Estimates, from a fitted model

For each compound: ML-estimated formation enthalpy [eV/atom]; ML-estimated Debye characteristic temperature [kelvins]; ML-estimated thermal conductivity k [W/(cm K)]; ML-estimated mean atomic volume [Å³]
HfAl₁.₂Zn₁.₈ = -0.43, 380, 0.432, 16.54
Mg3In2I12 = -0.9, 130, 0.0058, 38.6
TeH₃CBr₃ = -0.12, 140, 0.0127, 21.3
Fe2Pd2O7 [C2/c] = -1.0, 480, 0.107, 10.38
Nb₃.₄₂Si₀.₅₈ = -0.24, 350, 0.116, 17.37
Mg₄OF₆ = -3.7, 630, 0.081, 10.50
HfN₂ = -1.3, 560, 0.236, 9.93
Li₃Ge = -0.36, 430, 0.154, 15.81
Ca2MgN2 [I4/mmm] = -0.9, 510, 0.051, 16.19
Pd3Ga4 = -0.62, 290, 0.384, 15.81
PbMnF₄ = -2.6, 270, 0.0112, 14.92
Lu₂BiSBrCl₆ = -1.9, 160, 0.0076, 27.2
Rb₂NaCrReCl₁₀ = -1.6, 170, 0.0068, 26.8
K₃RhO₃ [C2/m] = -1.4, 260, 0.0164, 19.15
Nd₀.₂₅Ho₀.₇₅CoO₂.₉₈₅ = -2.6, 490, 0.0335, 10.51
CeHO [R3̄m] = -2.4, 380, 0.0416, 14.23
Ga₂Ag₃ = -0.05, 240, 0.456, 17.00
LiNbCl₆ = -1.6, 210, 0.0105, 23.8
GaBr = -0.72, 170, 0.0121, 28.2
Sr₂Cd₁₇ [P6₃/mmc] = -0.17, 210, 0.267, 23.1
PrCl₀.₉₂Br₀.₀₈O = -3.5, 310, 0.0235, 18.79
Bi10O12(SO4)3 = -1.4, 240, 0.0112, 14.80
LuP3Ni9 = -0.62, 390, 0.112, 11.77
Co₇Se₈ = -0.33, 280, 0.062, 15.82
Ba₂B = -0.12, 120, 0.0269, 40.6
In₈O₉ = -1.7, 310, 0.125, 16.17
ScAu₀.₀₆Ag₀.₉₄ = -0.31, 270, 0.305, 19.82
Sr2Ho3ScZr2O12 = -3.8, 490, 0.0172, 13.44
K₄Rb₂O₃ = -1.3, 240, 0.0160, 22.4
LuOF [R3̄m] = -4.2, 390, 0.063, 12.64
Nb₃Se₂ = -0.69, 310, 0.087, 18.70
Zr₂Ag₅F₁₃ = -2.6, 200, 0.0078, 13.89